Estimates for ideal, clean interfaces

formula  method  remark  result
Hf₂N₂S(0001)/Ag₂SeO₄(001)  estimated r²SCAN+rVV10  -  separation work 1.19 J m-2
VRh₃(110)/Sb₂Te₃(0001)  estimated r²SCAN+rVV10  this method failed a lab check: work of separation  separation work 2.18 J m-2
HfN(001) covered by La(001)  estimated r²SCAN+rVV10  this method has passed no lab check, and failed one on pairs that react  ideal work of separation (W_sep) 1.99 J m-2
VSi₂(112̄1) covered by Nb(110)  estimated r²SCAN+rVV10  this method has passed no lab check, and failed one on pairs that react  ideal work of separation (W_sep) 4.11 J m-2
Co₂MnSi(111)/AuZn(111)  estimated r²SCAN+rVV10  -  separation work 3.2 J m-2
Ba₅Nb₄O₁₅(0001)/MgBe₂N₂(0001)  estimated r²SCAN+rVV10  -  separation work 0.92 J m-2
hexagonal NbN(101̄2)/Cu₂ZnSiS₄(010)  estimated r²SCAN+rVV10  this method failed a lab check: work of separation  separation work 2.02 J m-2
Zr(101̄1)/Cr₂AlC(101̄0)  estimated r²SCAN+rVV10  -  separation work 3.36 J m-2
CuBSe₂(110)/CuGaO₂(011̄2)  estimated r²SCAN+rVV10  -  separation work 0.46 J m-2
Hf₅Te₄(100)/MgI₂(0001)  estimated r²SCAN+rVV10  this method failed a lab check: work of separation  separation work 0.18 J m-2
P-62m Pt2Ge(10-11) on I-42d SiO2(001)  estimated r²SCAN+rVV10  this method failed a lab check: work of separation  separation work 1.53 J m-2
Pm-3m YAg(100) on Pm-3m Ti3AlC(110)  estimated r²SCAN+rVV10  -  separation work 3.25 J m-2
Fm-3m Ag(100) on I41/amd Sn(101)  estimated r²SCAN+rVV10  -  separation work 1.57 J m-2
Ag₂F(011̄1)/NiF₂(110)  estimated r²SCAN+rVV10  this method failed a lab check: work of separation  separation work 1.37 J m-2
Sn(100) on NaTaO3(001) (orthorhombic perovskite structure)  estimated r²SCAN+rVV10  this method failed a lab check: a work of adhesion's change between two substrates  ideal work of separation (W_sep) 0.49 J m-2
VNi₃(112)/CaBr₂(010)  estimated r²SCAN+rVV10  this method failed a lab check: work of separation  separation work 0.83 J m-2
Au(110)/KPrTe₂(0001)  estimated r²SCAN+rVV10  this method failed a lab check: work of separation  separation work 0.53 J m-2
Ti-ended Ti₂SC(0001) covered by Ga(010)  estimated r²SCAN+rVV10  this method has passed no lab check, and failed one on pairs that react  ideal work of separation (W_sep) 3.45 J m-2
SrS₂(001)/KN₃(001)  estimated r²SCAN+rVV10  -  separation work 0.94 J m-2
P4/mbm V3B2(100) on Fddd SrN6(001)  estimated r²SCAN+rVV10  this method failed a lab check: work of separation  separation work 2.49 J m-2
MoB(001)/AgTaF₆(001)  estimated r²SCAN+rVV10  this method failed a lab check: work of separation  separation work 0.98 J m-2
V₃B₄(001)/B₆As(101̄1)  estimated r²SCAN+rVV10  this method failed a lab check: work of separation  separation work 3.13 J m-2
Cu₆Sn₅(100)/ScAlO₃(100)  estimated r²SCAN+rVV10  this method failed a lab check: work of separation  separation work 0.95 J m-2
P42/mnm GeO2(100) on I-42m Cu2HgSiTe4(110)  estimated r²SCAN+rVV10  -  separation work 0.43 J m-2
PrB₆(111)/LaPd₃(111)  estimated r²SCAN+rVV10  -  separation work 2.7 J m-2
Pt₃Si(101̄)/NbRh₃(100)  estimated r²SCAN+rVV10  -  separation work 4.38 J m-2
F-43m ScPtSb(110) on Fm-3m LiBr(110)  estimated r²SCAN+rVV10  -  separation work 0.45 J m-2
ThGe(100)/Pt₂Si(100)  estimated r²SCAN+rVV10  -  separation work 2.59 J m-2
diamond-structured C(001) covered by Pt(001)  estimated r²SCAN+rVV10  this method failed its lab check  ideal work of separation (W_sep) 3.65 J m-2
W(110) on Al2SiO5(101) (andalusite structure)  estimated r²SCAN+rVV10  this method failed a lab check: a work of adhesion's change between two substrates  ideal work of separation (W_sep) 1.42 J m-2
Pb(111)/Nb₅N₆(0001)  estimated r²SCAN+rVV10  -  separation work 1.62 J m-2
TiN(100)/TiB(101)  estimated r²SCAN+rVV10  -  separation work 3.06 J m-2